A fitted model's guesses for materials that may not exist (not calculations):

Task: estimate the ML-r2SCAN result for PdPtSe2 (space group Pmmm, orthorhombic) (remark: without LO-TO splitting).
Answer: highest optical phonon frequency at Γ 286 cm^-1

Task: estimate the ML-r2SCAN result for Sc3Al5O12 (space group Ia-3d, cubic) (remark: without LO-TO splitting).
Answer: highest optical phonon frequency at Γ 901 cm^-1

Q: What does ML-r2SCANh give for CoH8C9Br2N4O3 (space group P-1, triclinic) (remark: without LO-TO splitting)?
A: The highest optical phonon frequency at Γ is 3454 cm^-1.

Task: estimate the ML-r2SCAN result for AuTaO4 (space group I212121) (remark: without LO-TO splitting).
Answer: highest optical phonon frequency at Γ 848 cm^-1